Values estimated by a neural network (not simulated directly)

Formula & Symmetry & System & Method & Remark & Result \\
\hline
K₁₅Mo₃W₂F₃₀ & P2₁3 & - & ML-r2SCAN+U & - & formation energy -2.92 eV atom⁻¹ \\
a-Sc₀.₅Ti₀.₅O₁.₀₇N₀.₄₆/GaN insulator-semiconductor interface & - & - & ML-r2SCAN with hybrid band edges & a learned potential made the glass; this method failed a lab check & ΔE_c (barrier for electrons) 0.47 eV \\
Ni2MnO2(BO3) & Pbam & (201) surface & ML-r2SCAN+U & - & ionisation energy 5.26 eV \\
AlAs₁₋ₓSbₓ (x = 0.3125)/InₓGa₁₋ₓP (x = 0.5625) heterojunction on a (001) InP substrate & - & - & ML-HSE06 with spin–orbit coupling & this method failed a lab check & CBM of In₀.₅₆₂₅Ga₀.₄₃₇₅P relative to AlAs₀.₆₈₇₅Sb₀.₃₁₂₅ -0.31 eV \\
Cs2YbCl4 & I4/mmm & - & ML-HSE & - & ε_∞ 2.61 \\
glassy indium gallium tungsten zirconium oxide (Ga/(In+Ga+W+Zr) = 0.15, W/(In+Ga+W+Zr) = 0.14, Zr/(In+Ga+W+Zr) = 0.12) & - & - & ML-r2SCAN+rVV10 & a learned potential made the glass & mass density (ρ) 6.54 g/cm3 \\
YZr₆SbAs & Pm & - & ML-r²SCAN & - & predicted E_g 0.00 eV \\
P2₁/c ZrO₂(111) on Fm3̄m Al(100), fit 4 & - & - & ML-r2SCAN+rVV10 & this method failed a lab check & W_sep 1.26 J/m² \\
BiSbPd₁₂O₁₆ & P3̄m1 & - & ML-r²SCAN & - & predicted E_g 0.00 eV \\
glassy SiYScON (22.4 at.% Si, 12.7 at.% Y, 2.2 at.% Sc, 53.2 at.% O and 9.4 at.% N) & - & - & ML-r²SCAN & a learned potential made the glass & predicted electronic band gap taking tail states into account 3.84 eV \\
Cmcm Ta3N5(001) on I-42m Cu2CdSiTe4(110) & - & - & ML-r2SCAN+rVV10 with HSE06 band edges & - & VBM of Ta₃N₅ relative to Cu₂CdSiTe₄ -1.04 eV \\
Pd₈PtTe₂ & C2/m & - & ML-r²SCAN & - & bulk resistivity at room temperature 36.8 μΩ cm \\
TiZnIn₂(111) surface & P4/mmm & - & ML-r²SCAN & - & energy of fluorine adsorption with the regularized-restored SCAN (r²SCAN) functional -1.72 eV \\
Zn₀.₅₆₂₅Cd₀.₄₃₇₅Se₀.₇₅Te₀.₂₅/In₀.₄₃₇₅Al₀.₅₆₂₅As₀.₆₂₅Sb₀.₃₇₅ heterojunction on a (001) Hg₀.₆₈₇₅Zn₀.₃₁₂₅Se substrate & - & - & ML-HSE06 with spin–orbit coupling & this method failed a lab check & VBM of Zn₀.₅₆₂₅Cd₀.₄₃₇₅Se₀.₇₅Te₀.₂₅ relative to In₀.₄₃₇₅Al₀.₅₆₂₅As₀.₆₂₅Sb₀.₃₇₅ -0.64 eV \\
1L-BiOCl contacted by W(110) & - & - & ML-r2SCAN+rVV10 with HSE06 band edges & this method failed a lab check & Schottky barrier height for electrons -0.41 eV \\
Li₃H₃C₆S₂O₄(100) surface & P2₁ & - & ML-r2SCAN+U & - & ionisation energy 5.40 eV \\